Values estimated by a neural network for possibly hypothetical materials

When tetragonal TaCoSn [P4/nmm] is calculated with ML-r²SCAN, the incompressibility is 159 GPa.

We ran ML-r²SCAN on Al2O3-SiO2-TiO2 glass (30.7 mol% Al2O3 and 13.1 mol% TiO2, balance SiO2) (remark: a learned potential made the glass) and found that its predicted band gap including tail states is 3.14 eV.

When monoclinic PbMnF4 [C2/c] is calculated with ML-HSE06, the predicted band-gap energy is 4.56 eV.

When trigonal Ba5Sn3IrO14 [P-31c] is calculated with ML-HSE06, the optical dielectric constant is 4.56.

We ran ML-r²SCAN on Zr65N18Ni17 glass (remark: a learned potential made the glass) and found that its density is 6.79 g/cm³.

We ran ML-r²SCAN on tetragonal Ti2AgGa [P4/mmm] and found that its predicted band-gap energy is 0.00 eV.

When an In0.1875Al0.0625Ga0.75Sb/In0.25Al0.25Ga0.5As0.4375Sb0.5625 heterostructure, coherently strained to (001)-oriented InAs is calculated with ML-HSE06 + SOC (remark: this method failed a lab check), the CBM of In0.25Al0.25Ga0.5As0.4375Sb0.5625 relative to In0.1875Al0.0625Ga0.75Sb is -0.18 eV.

We ran ML-r²SCAN+rVV10 with HSE06 band edges on K(110) on SiC(110) (zinc blende structure) and found that its Ec − EF at the interface is 0.35 eV.